a-SiO<sub>2</sub>/a-HfO<sub>2</sub> interface with Nb–Ce oxide interlayer (cation ratio 75:25)
functional: ML-r2SCAN
remark: a learned potential made the glass; this method failed a lab check; the HfO2 is largely crystalline
ΔVt: -0.38 V